| Crystal | Space group | Case | Functional | Result |
|---|---|---|---|---|
| TaRu2 | P63/mmc | (0001) surface | an ML model of the study of adsorption in HSE06+D4 (starting from r2SCAN's structures) | hydrogen adsorption energy E_ads at the HSE06-D4 level -0.98 eV |
| CsPr3Cu2Te6 | C2/m, no. 12 | (001)-oriented surface | an ML model of the study of adsorption in HSE06 (starting from r2SCAN's structures) | energy of adsorption of CO from the Heyd–Scuseria–Ernzerhof (HSE06) functional -0.40 eV |
| Pt3Sn2 | P63/mmc | (0001) surface | ML-r2SCAN | adsorption energy E_ads of S at the r2SCAN level -0.59 eV |
| SrNb3Cr4IrRh2 | Cmmm, no. 65 | (131)-oriented surface | ML-r2SCAN | CO adsorption energy using the regularized-restored SCAN (r²SCAN) functional -2.66 eV |
| Hf2NiP2 | P63/mmc | (10-14) surface | ML-RPBE | Ead of H using RPBE -0.95 eV |
| AcLiTl | P-62m, no. 189 | (11-21)-oriented surface | ML-RPBE | Ead of O using RPBE -2.62 eV |
| SrCuNi | Immm, no. 71 | (011)-oriented surface | ML-r2SCAN | adsorption energy E_ads of H at the r2SCAN level -0.75 eV |
| ZrAl2NiB2Os | I23, no. 197 | (110)-oriented surface | ML-r2SCAN | adsorption energy E_ads of H at the r2SCAN level -0.97 eV |
| ScMgGa2 | Cmcm, no. 63 | (001)-oriented surface | an ML model of the study of adsorption in HSE06 (starting from r2SCAN's structures) | DFT-HSE06 adsorption energy of atomic oxygen -1.70 eV |
| WSn2 | I4/mmm, no. 139 | (001)-oriented surface | ML-RPBE | RPBE Ead(OH) 0.34 eV |
| CuMnTiTe4 | Imma, no. 74 | (011)-oriented surface | an ML model of the study of adsorption in HSE06+D4 (starting from r2SCAN+rVV10's structures) | oxygen adsorption energy E_ads at the HSE06-D4 level 0.45 eV |
| Sr2IrP | P2_1/m, no. 11 | (001)-oriented surface | ML-RPBE | RPBE Ead(CH3) 0.56 eV |